Surrogate-model predictions for materials that may not exist (not first-principles results)

With ML-HSE, we obtain for In3AlSe4 (P3m1) an estimated electronic band gap of 1.33 eV. Calculations on InSrGe2 (P4/mmm, No. 123) with ML-r²SCAN yield an ωp of 6.67 eV. Calculations on Pd15Cu2In2Cr2 (Pmma, No. 51) with ML-r²SCAN yield an ωp of 3.00 eV. With ML-r2SCAN+rVV10, we obtain for Fd-3m ScNi2(100) on P42/mnm TaO2(100) (remark: this method failed a lab check) an ideal work of separation (W_sep) of 2.68 J/m². Calculations on Ag3Ga2CrLa6O15 (R3m, No. 160) with ML-r2SCAN+U, with HSE06's ε∞ yield an ε(0) of 17.8. Calculations on K2Zn(SO4)2·4H2O (P2_1/c, No. 14) with ML-r²SCAN yield an electron band mass of 0.53 m₀. Calculations on Hg2TeSe (R3m) with ML-r2SCAN+rVV10 yield a heat of formation of -0.16 eV atom⁻¹. Calculations on the (102) surface of HgIn2Te4 (I-42m) with ML-r2SCAN+rVV10 yield an ionization potential (IP) of 5.46 eV.